Compound	Space group	Case	Method	Remark	Result
trigonal KAg3Mn(CN)6 (0001) surface	P312	from the bulk band edges	ML-HSE	-	ionization potential 5.6 eV
InAs channel with an a-Si0.6Al0.4O1.8 dielectric	-	-	ML-r2SCAN with hybrid band edges	a learned potential made the glass; this method failed a lab check	electron barrier 4.8 eV
orthorhombic BeHfN2	Pnma	-	ML-r²SCAN	-	mean electron effective mass 0.6 electron masses
ZnGe3Pd3Pt	Fm-3m	-	ML-r²SCAN	-	plasma frequency 5.5 eV
AlTi3N5	Cm	Ti migration by the interstitial mechanism, charge: 2, path: the easiest	ML-r2SCAN on a learned potential's paths	-	migration barrier 1.7 eV
orthorhombic K2BaSrH3I3	Pmn2_1	-	ML-r²SCAN	-	formation energy -1.2 eV per atom
rhombohedral Ca8FeAl15O32	R-3m	-	ML-r²SCAN	-	predicted band gap 2.0 eV
orthorhombic V5Zn	Cmmm	vanadium vacancy migration, path: the easiest	ML-r2SCAN on a learned potential's paths	-	migration barrier 0.6 eV